compound	theory	barrier height ΦBn [eV]
Cr (110) deposited on MgF2 (100) (rutile type)	ML-r2SCAN+rVV10 with HSE06 band edges	2.75
Sb(0001) on La2O3(0001) (A-type sesquioxide structure)	ML-r2SCAN+rVV10 with HSE06 band edges	3.14
Pd (111) deposited on Si3N4 (10−10) (α-silicon nitride structure)	ML-r2SCAN+rVV10 with HSE06 band edges	4.43
Co (0001) deposited on HfO2 (101) (tetragonal zirconia structure)	ML-r2SCAN+rVV10 with HSE06 band edges	2.47
Co (0001) deposited on Ta3N5 (110) (pseudobrookite type)	ML-r2SCAN+rVV10 with HSE06 band edges	0.41
Cr (110) deposited on SiC (110) (zinc blende structure)	ML-r2SCAN+rVV10 with HSE06 band edges	0.51
Zn (0001) deposited on SrO-terminated SrTiO3 (001) (cubic perovskite type)	ML-r2SCAN+rVV10 with HSE06 band edges	0.80
Zr (0001) deposited on CaO (110) (rock salt type)	ML-r2SCAN+rVV10 with HSE06 band edges	1.21